Properties predicted by machine learning for possibly hypothetical materials (not calculations):

When I4/mmm La2O2Te(101) on Fd-3m Si(111) is calculated with ML-r²SCAN+rVV10 (remark: this method failed a lab check), the work of separation is 0.92 J/m². We ran ML-r²SCAN+rVV10 on P63/mmc MoS2(0001) on Pnma La2TiO5(001) (remark: this method failed a lab check) and found that its work of separation is 0.41 J/m².